Source of all values: a machine-learned model estimating the named method's output, not calculations or measurements. Some random noise has been added.

This section concerns Ni(111)/β-gallia-type Al2O3(100) with N at an areal density of 2.0 nm^-2 between film and substrate (remark: this method failed a lab check: a work of adhesion's change between two substrates), whose relaxed separation energy per unit area in ML-estimated r2SCAN+rVV10 is 0.5 J/m2.
For the interface between Ag(111) and ZrO2(001) (tetragonal zirconia structure) containing F at a coverage of 0.67 ML (remark: this method failed a lab check: a work of adhesion's change between two substrates), we find the ML-estimated r2SCAN+rVV10 relaxed adhesion energy (work per area to split the interface, minimized over which surface keeps the impurity) to be about 1.4 J/m2.
With the ML-estimated r2SCAN functional, the work of separation for the Au(111)/C40-type TaSi2(11-21) junction incorporating B at an areal density of 2.6 nm^-2 (remark: not checked against measurements) works out to 1.9 J/m².
Entry for Al(111) on Ti-ended Mn5Si3-type Ti5Si3(0001) with F at a dose of 8.4e14 cm^-2 between them (remark: not checked against measurements): ML-estimated r2SCAN relaxed separation energy per unit area = about 0.4 J/m2.
Checked the ML-estimated r2SCAN best-site segregation energy for the Au_i defect at the interface of SiGe3(001) with an overlayer of amorphous Al0.7Ca0.3O1.35 (remark: an idealized interface; a learned potential made the glass) and got about -1.86 eV.
The table lists the ML-estimated HSE06 pairwise binding energy for a complex of the In-on-Ge substitution and Bi substituting for Ge at nearest-neighbour separation in Ge (remark: all defects neutral) as 1.4 eV.
Within ML-estimated r2SCAN, the dopant segregation energy for one Li atom in an interstitial position at the Ge(110) face beneath a layer of FeGe (remark: an idealized interface) comes to about -1.4 eV.
Result for an interface between Ca5Ge3 and Si(001) containing Ge on a host lattice site (remark: an idealized interface), ML-estimated r2SCAN level, segregation energy (negative when the best interface site is more stable than a site inside the semiconductor): about -0.1 eV.
